Neural-network predictions for possibly hypothetical materials (not simulated directly)

| Formula | Space group | Theory | Resistivity times mean free path along worst axis [×10⁻¹⁶ Ω m²] |
|---|---|---|---|
| hexagonal La₅Pb₃Br | P6₃/mcm, No. 193 | ML-r²SCAN | 108 |
| tetragonal V₂NiGe | P4/mmm, No. 123 | ML-r²SCAN+rVV10 | 18.5 |
| orthorhombic LaZr₂CuP₄ | Cmcm, No. 63 | ML-r²SCAN | 101 |
| tetragonal TiMnCo₂Au₂Cr₂ | P4̄m2, No. 115 | ML-r²SCAN | 30.2 |
| monoclinic ZrTiTe₄ | P2₁/c, No. 14 | ML-r²SCAN | 132 |
| Ba7AgAu4 | Cm | ML-r²SCAN | 46.2 |
| ThMn5In | Pnma | ML-r²SCAN | 49.6 |
| tetragonal Hf₃Pd₄Al | P4/mmm, No. 123 | ML-r²SCAN | 17.9 |
| trigonal La₂Y₃Mg₅Ga₅ | P3m1, No. 156 | ML-r²SCAN | 106 |
| monoclinic La₆CrPd₂ | P2₁/c, No. 14 | ML-r²SCAN | 39.7 |
| monoclinic Sc₆NbAl₃ | P2₁/m, No. 11 | ML-r²SCAN | 52 |
| As2Pd3 | Cmce | ML-r²SCAN | 22.5 |